trigonal EuPdSeO6 (space group No. 149) by ML-r²SCAN → transport spin polarisation 99 %